cubic platinum (space group No. 225), dilute-limit Ni incorporation by ML-r²SCAN => E_sol relative to the pure solute element -0.4 eV
a-(La0.75Y0.25)2O3 by ML-r2SCAN with HSE06's shift (remark: a learned potential made the glass; this method failed a lab check) => predicted optical gap E_opt from Tauc extrapolation 4.9 eV
orthorhombic Ba2Sn5Zn3 (space group No. 72) by ML-r²SCAN => bulk modulus K 48 GPa
hexagonal selenium trioxide (space group No. 182) by ML-r²SCAN => electron effective mass m* 0.3 m_e